Estimates from a network trained on simulations for materials that may not exist (not calculations)

When SrMg5Se6 (C2/m) (at T = 300 K) is calculated with ML-DFT-r2SCAN, the lattice thermal conductivity at a grain size of 100 nm is 1.49 W/m·K.